crystal	method	remark	effective work function [eV]
crystalline TaLaN2 electrode on a-HfO2	ML-DFT-r2SCAN	a learned potential made the glass; this method failed a lab check	3.60
largely disordered Mo3Ca electrode on a-Al2O3	ML-DFT-r2SCAN	a learned potential made the glass; this method failed a lab check	3.43
crystalline Mg3HfC4 electrode on a-HfO2, with 2 O/nm² at the interface	ML-DFT-r2SCAN	a learned potential made the glass; this method failed a lab check	3.49
YSi3 electrode on a-ZrO2	ML-DFT-r2SCAN	a learned potential made the glass; this method failed a lab check	3.71